These calculated values have been blurred a little, so none is exact

Compound	Symmetry	Case	Method	Remark	Result
monoclinic zirconia	-	H<sub>i</sub>-F<sub>O</sub>	approximate HSE06	-	(2+/0) defect level below the bottom of the conduction band 1.14 eV
AlN (aluminum nitride)	-	Hf<sub>Al</sub>-Ge<sub>Al</sub>	approximate HSE06	-	association energy (positive if bound) for (Ge<sub>Al</sub>-Hf<sub>Al</sub>)<sup>1-</sup> from Ge<sub>Al</sub><sup>1-</sup> + Hf<sub>Al</sub><sup>0</sup> 1.45 eV
GaN (gallium nitride)	-	V<sub>N</sub>-S<sub>N</sub>	approximate HSE06	-	(1+/0) defect level above the top of the valence band 2.21 eV
α-alumina	R-3c, no. 167	Hf<sub>Al</sub>-F<sub>O</sub>	approximate HSE06	some electrons of F_O–Hf_Al(-4) may be the host's own; some electrons of Hf_Al(-2) may be the host's own	association energy (positive if bound) for (F<sub>O</sub>-Hf<sub>Al</sub>)<sup>4-</sup> from F<sub>O</sub><sup>1-</sup> + Hf<sub>Al</sub><sup>2-</sup> + e⁻ 2.91 eV
β-gallium oxide	C2/m, no. 12	Fe<sub>Ga</sub>-C<sub>O</sub>	approximate HSE06	-	(1−/2−) defect level above the top of the valence band 3.97 eV
rutile SnO2	P42/mnm	Al on Sn's site next to a vacancy of O	approximate HSE06	-	association energy (positive if bound) for neutral pair from neutral constituents 3.18 eV
4H-SiC	P63mc	Sc on Si's site next to interstitial H	approximate HSE06	-	association energy (positive if bound) for neutral pair from neutral constituents 4.03 eV
α-quartz silica	-	Ge<sub>Si</sub>-Ga<sub>Si</sub>	approximate HSE06	-	association energy (positive if bound) for (Ga<sub>Si</sub>-Ge<sub>Si</sub>)<sup>1-</sup> from Ga<sub>Si</sub><sup>1-</sup> + Ge<sub>Si</sub><sup>0</sup> 0.02 eV